Properties predicted by machine learning for known or invented materials:

We ran ML-r2SCAN+rVV10 with HSE06 band edges on As on Se's site in InSbSe [Cm] (in the growth that favours it most) (remark: further charges may be stable) and found that its formation energy (EF = Eg/2) is 0.60 eV.

When BaSrCaWO6 [Cm] is calculated with ML-DFT-r2SCAN (remark: without LO-TO splitting), the highest optical phonon frequency at Γ is 831 1/cm.

When LuTa7O19 [P321] is calculated with ML-r2SCANh, the εs is 41.8.

When KCaCdAlS4 [Pc] is calculated with ML-DFT-HSE06, the estimated band gap is 3.74 eV.

We ran ML-r2SCAN+rVV10 on the KCl(H2O)2 homobilayer (remark: this method failed a lab check) and found that its work of separation W_sep is 0.465 J/m².

When the (001) surface of Ca5CrN5 [I41/a] (from the bulk band edges) is calculated with ML-DFT-HSE06, the VBM depth below vacuum is 2.94 eV.

When the (211) surface of Ce4MgN5 [I4/mmm] is calculated with ML-DFT-r2SCAN, the vacuum work function is 2.24 eV.

When Zn2CdCaTe4 [I-42m] is calculated with ML-r2SCAN+rVV10, the modulus of rigidity is 9.5 GPa.

When the (112) surface of ErPSe4 [I4_1/acd] is calculated with ML-DFT-r2SCAN, the γ_surf is 0.25 J/m².

We ran ML-HSE06 with spin–orbit coupling on Si1−xGex (x = 0.78125)/Si1−xGex (x = 0.6875), (110) orientation, at the in-plane lattice constant of GaAs (remark: this method failed a lab check) and found that its ΔEc (Si0.3125Ge0.6875 relative to Si0.21875Ge0.78125) is -0.03 eV.

When AlSb/In0.625Ga0.375As0.8125Sb0.1875, (001) orientation, at the in-plane lattice constant of AlSb is calculated with ML-HSE06 with spin–orbit coupling (remark: this method failed a lab check), the ΔEv (AlSb relative to In0.625Ga0.375As0.8125Sb0.1875) is -0.15 eV.

When CaHoNi2As2 [P6_3/mmc] is calculated with ML-DFT-HSE06 (remark: 4f levels left out), the estimated band gap is 0.00 eV.

When amorphous silicon lanthanum aluminum oxide (La/(Si+La+Al) = 0.22, Al/(Si+La+Al) = 0.14) is calculated with an ML model of a learned potential, the mass density ρm is 3.25 g cm⁻³.

When ZrAuZnP [F-43m] is calculated with ML-DFT-r2SCAN, the ωp is 4.48 eV.

When amorphous zinc tin indium aluminum oxide (Sn/(Zn+Sn+In+Al) = 0.31, In/(Zn+Sn+In+Al) = 0.23, Al/(Zn+Sn+In+Al) = 0.08) is calculated with ML-r2SCAN+rVV10 (remark: a learned potential made the glass), the material density is 6.16 g cm⁻³.

We ran ML-HSE06 with spin–orbit coupling on ZnS/ZnS0.5Se0.25Te0.25, (110) orientation, at the in-plane lattice constant of Ge (remark: this method failed a lab check) and found that its ΔEc (ZnS0.5Se0.25Te0.25 relative to ZnS) is 0.10 eV.